* Au5ZrPd6 intermetallic (Immm), (100) facet: ML-DFT-r2SCAN work function φ 4.9 eV
* La in the Ag matrix (T = 850 K): ML-DFT-r2SCAN grain-boundary segregation free energy ΔG_seg -0.9 eV
* Sc4CTe2S (P2/m), (100) facet: ML-r2SCAN+D4 work function φ 4.1 eV
* Y2ZrO5 (yttrium zirconium oxide) (C2/c), (001) facet: ML-RPBE H adsorption energy (RPBE) 1.1 eV